Surrogate-model predictions

Os (0001) on a B-terminated Ta2B (001) substrate; ML-r²SCAN+rVV10 (remark: this method has passed no lab check, and failed one on pairs that react); ideal work of separation (W_sep) 5.7 J/m^2
ZnSnP2 (100) (I-42d) with a HgF2 (100) (Fm-3m) overlayer; ML-r²SCAN+rVV10; separation work 2.5 J/m^2
Pm-3m PdCu3(100) on Fd-3m YNi2(111); ML-r²SCAN+rVV10; separation work 3.3 J/m^2
Au (110) (Fm-3m) with a Ti (10-11) (P63/mmc) overlayer; ML-r²SCAN+rVV10; separation work 4.3 J/m^2
AgCuS (010) (Cmcm) with a BaSrTi2O6 (110) (I4mm) [perovskite (100)] overlayer; ML-r²SCAN+rVV10; separation work 0.5 J/m^2
Cmcm InI(111) on Fd-3m Ge(100); ML-r²SCAN+rVV10; separation work 0.7 J/m^2
MgGeN2 (100) (Pna21) with a CuPN2 (110) (I-42d) overlayer; ML-r²SCAN+rVV10; separation work 2.1 J/m^2
Ca (100) (Fm-3m) with a SrMg (100) (Pm-3m) overlayer; ML-r²SCAN+rVV10; separation work 1.1 J/m^2
TiTe2 (0001) (P-3m1) with an IrSi (010) (Pnma) overlayer; ML-r²SCAN+rVV10; separation work 1.1 J/m^2
MgB2 (0001) (P6/mmm) with a V3S (101) (I-42m) overlayer; ML-r²SCAN+rVV10; separation work 5.6 J/m^2
R-3m B(01-12) on Pnna GeAsSe(001); ML-r²SCAN+rVV10; separation work 1.9 J/m^2
CuAu (101) on a La-terminated La2SiO5 (010) substrate; ML-r²SCAN+rVV10 (remark: this method failed a lab check: a work of adhesion's change between two substrates); ideal work of separation (W_sep) 0.9 J/m^2